crystal & method & interface energy [J m⁻²] \\
\hline
Sc$_{3}$FeC$_{4}$ on top of GaSb (110) & ML-DFT (r2SCAN) & 0.13 \\
WGe$_{2}$ on top of GaN (10$\bar{1}$0) & ML-DFT (r2SCAN) & 1.83 \\
NbO on top of Si (100) & ML-DFT (r2SCAN) & -0.13 \\
MoNi$_{3}$ on top of GaN (000$\bar{1}$) & ML-DFT (r2SCAN) & 2.13 \\
CoSi$_{2}$ on top of CdTe (001) & ML-DFT (r2SCAN) & 1.56 \\
ZrH on top of H-terminated diamond (100) & ML-DFT (r2SCAN) & 1.69 \\
Nb3Ga2 on Si(110), with segregated Sb & ML-DFT (r2SCAN) & 0.93 \\
ScB$_{12}$ on top of GaP (100) & ML-DFT (r2SCAN) & 1.37 \\
LaS on Si(111) & ML-DFT (r2SCAN) & 0.82 \\
Pt$_{2}$Ge on top of In$_{2}$AsP (001) & ML-DFT (r2SCAN) & 0.36 \\
Cu2As on ZnTe(110) & ML-DFT (r2SCAN) & 0.53 \\
Ru2B3 on BAs(110) & ML-DFT (r2SCAN) & 1.67 \\